Machine-learning estimates, not calculations

ML-predicted r2SCAN+rVV10 predicts that NaI (100) [Fm-3m] covered by Ti2GaN (10-11) [P6_3/mmc] (remark: this method failed a lab check: work of separation) has a work of separation W_sep of 0.5 J/m^2.